Q: What does ML-r²SCAN give for Y5BaAu6 (space group Immm)?
A: The predicted band gap is 0.00 eV.

Q: What does ML-LDA give for Zr8Cu2Ge15Sb6Rh9 (space group I4/mcm)?
A: The predicted band gap is 0.00 eV.